Estimated by a model fitted to DFT

With ML-estimated HSE06, we obtain for the V_Si-Na_i complex in c-Si a binding energy when E_F lies at the valence band's top of 0.29 eV. With estimated HSE06, we obtain for In at a Zr site beside In in place of one Hf atom in Hf0.5Zr0.5O2 in hafnia's polar orthorhombic form, with Hf and Zr in alternate (001) planes a binding energy (attraction positive) for In_Hf(0) + In_Zr(0) → In_Hf–In_Zr(0) of 0.76 eV. Calculations on a nearest-neighbor pair of interstitial N and substitutional Li on the Ga sublattice in β-Ga2O3 with ML-estimated HSE06 (remark: shallow levels aren't counted) yield a -2/-3 transition level relative to the CBM (downward) of 0.26 eV. With estimated HSE06, we obtain for N occupying one O site adjacent to C occupying one La site in hexagonal La2O3 (remark: shallow levels aren't counted) a transition level above valence band (+6/+5) of 1.24 eV. Calculations on Au_int(+2) in HfSiO4 (I41/amd) (zircon-type) with estimated r2SCAN yield a migration barrier of 0.52 eV. With estimated HSE06, we obtain for the K_i defect immediately neighbouring a single Ga atom replacing Mg in B1 MgO a binding energy (positive if they attract) (Ga_Mg(-1) + K_i(+1) → Ga_Mg–K_i(0)) of 0.78 eV. Calculations on S on interstitial sites, q = +2 in α-quartz SiO2 with ML-estimated r2SCAN yield a migration barrier of 0.96 eV. With ML-estimated r2SCAN, we obtain for Zn(i) in the 0 charge state in ZrO2 (P42/nmc) (tetragonal) a migration enthalpy of 1.31 eV. With ML-predicted HSE06, we obtain for the Y_Zn-F_i pair in zinc-blende ZnSe a binding energy of the neutral pair of 2.91 eV. With ML-estimated HSE06, we obtain for the C_Ga-Ga_i pair in wurtzite GaN (remark: shallow levels aren't counted) a E(+1/0) − E_VBM of 2.88 eV. With ML-predicted HSE06, we obtain for a complex of arsenic at an indium site and a carbon interstitial in zinc-blende InP (F-43m) a Fermi-level-dependent binding energy at mid-gap of 1.29 eV. With estimated HSE06, we obtain for Ni on the C sublattice paired with Al at a site normally held by Si at nearest-neighbour distance in 4H-SiC a binding energy (positive if they attract) (Fermi level at the conduction band's bottom) of -0.9 eV. With ML-estimated HSE06, we obtain for the Ni_Zn-Si_Zn complex in wurtzite ZnO a binding energy (positive if they attract) (Fermi level at the conduction band's bottom) of -0.08 eV. With ML-HSE06, we obtain for P occupying one O site and the N interstitial side by side in monoclinic HfO2 an energy lowering upon pairing, P_O(-1) + N_i(+1) → P_O–N_i(0) of 2.05 eV. With estimated r2SCAN, we obtain for the interstitial Ni atom in charge state +2 in C (diamond-cubic) a long-range migration barrier of 1.05 eV. With ML-estimated HSE06, we obtain for Zn on the Y sublattice immediately neighbouring a vacancy left by a missing O atom in C-type Y2O3 a pair binding energy for a Fermi level at mid-gap of 1.64 eV.